| compound | symmetry | system | method | median free path (heat carriers) [nm] |
|---|---|---|---|---|
| AcBi2O4Cl | P4/mmm | at 300 K | ML-DFT (r2SCAN) | 20.2 |